Task: estimate the ML-r2SCAN+rVV10 result for the (001) surface of KLi2(OH)3 (P21/m).
Answer: ionisation energy 4.82 eV

Task: estimate the ML-r2SCAN+rVV10 result for the Lu$_2$Mg$_2$Ge$_2$Te(11$\bar{2}$3) surface (R$\bar{3}$m, no. 166).
Answer: ionisation energy 3.89 eV